compound; space group; case; method; remark; result
LaSi on top of Ge (001); -; -; ML-r2SCAN meta-GGA; -; interface energy -0.28 J/m²
Zr4CuO; P4/mcc; (001) slab; ML-r2SCAN meta-GGA; -; surface energy 1.75 J/m²
AgNbO3/AgSbO3 on LaScO3(001); -; -; an ML model of a dielectric-dependent hybrid + spin-orbit coupling; this method failed a lab check; electron barrier from the first layer into the second -1.27 eV
P-6m2 TaN(11-20) on Fd-3m ZnAl2S4(100); -; -; ML-r2SCAN+rVV10; this method failed a lab check; work of separation 2.04 J/m²